Estimated by a model fitted to DFT

Formula & Case & Theory & Binding energy for all-neutral constituents [eV] \\
\hline
polar orthorhombic HfO2 & vacancy left by a missing O atom in the first coordination shell of substitutional Cu on the Hf site & surrogate HSE06 & 6.82 \\